Estimated by a model fitted to DFT

[ML-predicted r2SCAN] NiSi2, Y_Ni bound to a nearest-neighbour Ni vacancy, fluorite-type: migration barrier = 3.38 eV
[ML-predicted r2SCAN] 4H-SiC, vacancy-mediated Fe_Si (V_Si partner) with charge 0: migration energy = 4.53 eV
[ML-r2SCAN] ZnS, mobile interstitial Co in charge state 0, zinc-blende: migration barrier = 0.39 eV
[ML-predicted r2SCAN] ZrO2 (space group P21/c), Fe migration by the interstitial mechanism, monoclinic, charge +2: energy barrier for diffusion (excluding formation) = 3.3 eV